monoclinic Al₂Ru₂Ca [#15] was studied in ML-DFT (r2SCAN), where its spectral extent of optical hyperbolicity equals 0.00 eV. hexagonal Ni₂Sr [#191] was studied in ML-DFT (r2SCAN), where its spectral extent of optical hyperbolicity equals 0.01 eV. tetragonal SnRhSr [#129] was studied in ML-r2SCAN+rVV10, where its spectral extent of optical hyperbolicity equals 0.00 eV. Within ML-r2SCAN+rVV10, rhombohedral Sc₆YSe₆S [#166] is found to have a spectral extent of optical hyperbolicity of 0.00 eV. tetragonal ZnRhZrHf [#99] was studied in ML-DFT (r2SCAN), where its spectral extent of optical hyperbolicity equals 0.00 eV. orthorhombic AlZnPd [#62] was studied in ML-DFT (r2SCAN), where its spectral extent of optical hyperbolicity equals 0.00 eV. Within ML-DFT (r2SCAN), tetragonal Au₃PtGa₂₀Y₈Ba₂₄ [#119] is found to have a spectral extent of optical hyperbolicity of 0.00 eV. Within ML-DFT (r2SCAN), tetragonal PdHfLa₂C [#123] is found to have a spectral extent of optical hyperbolicity of 0.00 eV. Within ML-DFT (r2SCAN), IrPtAg [Cmcm] is found to have a spectral extent of optical hyperbolicity of 0.00 eV. Within ML-DFT (r2SCAN), hexagonal Pd₁₄MnCr [#190] is found to have a spectral extent of optical hyperbolicity of 0.00 eV. Within ML-DFT (r2SCAN), Sc3Ru3ZnSn2 [P-62m] is found to have a spectral extent of optical hyperbolicity of 0.00 eV. tetragonal InZn₂Pd₅ [#139] was studied in ML-DFT (r2SCAN), where its spectral extent of optical hyperbolicity equals 0.00 eV. Within ML-DFT (r2SCAN), tetragonal SnPd₁₅Hf₄ [#123] is found to have a spectral extent of optical hyperbolicity of 0.00 eV. Sr8Zn3As3Au2 [I4mm] was studied in ML-DFT (r2SCAN), where its spectral extent of optical hyperbolicity equals 0.12 eV. Within ML-DFT (r2SCAN), Hf4Ga4IrPd7 [I4/mmm] is found to have a spectral extent of optical hyperbolicity of 0.00 eV. Within ML-DFT (r2SCAN), monoclinic La₃Y₂Ge₂ [#12] is found to have a spectral extent of optical hyperbolicity of 0.00 eV. hexagonal Al₁₂Pd₇Ba₂ [#174] was studied in ML-DFT (r2SCAN), where its spectral extent of optical hyperbolicity equals 0.00 eV. trigonal IrRhLa₂As₂O₂ [#156] was studied in ML-DFT (r2SCAN), where its spectral extent of optical hyperbolicity equals 0.45 eV. Within ML-r2SCAN+rVV10, orthorhombic SnNiBaSi [#63] is found to have a spectral extent of optical hyperbolicity of 0.00 eV. Co9ZnGe2 [I4/mmm] was studied in ML-DFT (r2SCAN), where its spectral extent of optical hyperbolicity equals 0.00 eV. tetragonal ZnPt₈ [#139] was studied in ML-DFT (r2SCAN), where its spectral extent of optical hyperbolicity equals 0.00 eV. Within ML-r2SCAN+rVV10, monoclinic BiLa₆P₂S₃ [#12] is found to have a spectral extent of optical hyperbolicity of 0.00 eV. Within ML-DFT (r2SCAN), PrPtCa [P63mc] is found to have a spectral extent of optical hyperbolicity of 0.00 eV. tetragonal Pt₈La [#139] was studied in ML-DFT (r2SCAN), where its spectral extent of optical hyperbolicity equals 0.00 eV. orthorhombic Pd₅IrSn₂ [#55] was studied in ML-DFT (r2SCAN), where its spectral extent of optical hyperbolicity equals 0.00 eV. Eu3Pd4As4 [Pmmm] was studied in ML-DFT (r2SCAN), where its spectral extent of optical hyperbolicity equals 0.00 eV. tetragonal SnAl₅Cd₈ [#82] was studied in ML-DFT (r2SCAN), where its spectral extent of optical hyperbolicity equals 0.00 eV. Within ML-DFT (r2SCAN), monoclinic AuCuSr₂ [#15] is found to have a spectral extent of optical hyperbolicity of 0.00 eV. LaYNi2Al2 [P-3m1] was studied in ML-DFT (r2SCAN), where its spectral extent of optical hyperbolicity equals 0.00 eV. Within ML-DFT (r2SCAN), tetragonal Os₉Fe₃Lu₂Er₄ [#82] is found to have a spectral extent of optical hyperbolicity of 0.00 eV. Within ML-DFT (r2SCAN), orthorhombic Al₈Ti₃Sr₃ [#71] is found to have a spectral extent of optical hyperbolicity of 0.00 eV. Y6BiAs3S2 [C2/m] was studied in ML-r2SCAN+rVV10, where its spectral extent of optical hyperbolicity equals 0.00 eV.